Surrogate-model predictions

With ML-estimated r2SCAN+rVV10, we obtain for orthorhombic CaAg (111) on a face-centered cubic lead (111) substrate a separation work of 1.22 J/m².
With ML-estimated r2SCAN+rVV10, we obtain for orthorhombic dicalcium stannide (100) on a cubic strontium selenide (100) substrate a separation work of 0.73 J/m².
With ML-estimated r2SCAN+rVV10, we obtain for MgCu2-type YPt₂ (110) on an orthorhombic calcium titanate (001) substrate (remark: this method failed a lab check: work of separation) a separation work of 1.75 J/m².
With ML-estimated r2SCAN+rVV10, we obtain for I4/mcm V5Si3(100) on P4/nmm TaMoN(001) a separation work of 2.79 J/m².
Calculations on rutile-type ruthenium dioxide (110) on a NaCl-type PaAs (100) substrate with ML-estimated r2SCAN+rVV10 yield a separation work of 4.11 J/m².
With ML-estimated r2SCAN+rVV10, we obtain for cubic strontium zirconate (110) on an orthorhombic ScAlN₂ (010) [wurtzite (10-10)] substrate a separation work of 1.94 J/m².
With ML-estimated r2SCAN+rVV10, we obtain for Fm-3m LaS(100) on P42/mnm TaO2(100) a separation work of 1.17 J/m².
Calculations on trigonal IrGe₄ (10-10) on a cubic HoTl (100) substrate with ML-estimated r2SCAN+rVV10 yield a separation work of 3.12 J/m².
Calculations on hexagonal titanium monoselenide (10-10) on a trigonal CaMg₂As₂ (10-11) substrate with ML-estimated r2SCAN+rVV10 (remark: this method failed a lab check: work of separation) yield a separation work of 0.34 J/m².
Calculations on PuBr3-type dysprosium chloride (001) on an orthorhombic molybdenum trioxide (100) substrate with ML-estimated r2SCAN+rVV10 yield a separation work of 0.02 J/m².
Calculations on monoclinic Ag₂SiS₃ (001) on an orthorhombic Na₂PtO₂ (010) substrate with ML-estimated r2SCAN+rVV10 yield a separation work of 0.68 J/m².
Calculations on rhombohedral titanium(III) oxide (0001) on a NaCl-type lithium iodide (111) substrate with ML-estimated r2SCAN+rVV10 (remark: this method failed a lab check: work of separation) yield a separation work of 1.05 J/m².